Properties predicted by machine learning for materials that may not exist (not simulated directly):

When TiNiPdGa in F-43m is calculated with ML-r2SCAN, the B_0 is 178 GPa.

When the Ni(111)–W₂B(101) interface is calculated with ML-r2SCAN+rVV10 (remark: this method failed a lab check), the reversible work per unit area to separate the interface into two free surfaces is 4.98 J m⁻².

When a-Zn–Sn–Ga–O (18 at.% Zn, 13.1 at.% Sn, 9.8 at.% Ga and 59 at.% O) is calculated with ML-r2SCAN (remark: a learned potential made the glass), the zero-frequency dielectric constant is 13.8.

We ran ML-r2SCAN on In₂Al₃Gd₂N₇ in Cmmm and found that its ion-clamped dielectric constant is 6.36.

When Zn₅RhY₆ in Cmmm is calculated with ML-r2SCAN, the B_0 is 72 GPa.

When RhPd₂Te₆ in P3̄1m is calculated with ML-r2SCAN+rVV10, the B_0 is 61 GPa.

We ran ML-r2SCAN on IrMo₁₄Cu₄NbLa₂ in Cmmm and found that its estimated VBM–CBM gap is 0.00 eV.

When Ti₄As₄N₃ in P3̄m1 is calculated with ML-r2SCAN, the estimated VBM–CBM gap is 0.00 eV.

When Pb2Ho2O7 in Fd-3m is calculated with ML-r2SCAN, the average LTC at room temperature excluding isotope scattering, from r2SCAN Boltzmann transport calculations is 3.19 W/(m K).

When a neutral Ti monovacancy in Ga₇Ni₄Ti₄ in I4/mmm (Ti-rich chemical potentials) is calculated with ML-r2SCAN, the defect formation energy is 1.91 eV.

When ZnSe(110) covered by t-ZrO₂(001) is calculated with ML-r2SCAN+rVV10 (remark: this method failed a lab check), the work per unit area to separate the interface into two free surfaces is 0.54 J m⁻².

When Li2ZrF6 in P21/c is calculated with ML-r2SCAN, the average electron effective mass is 15.8 m_0.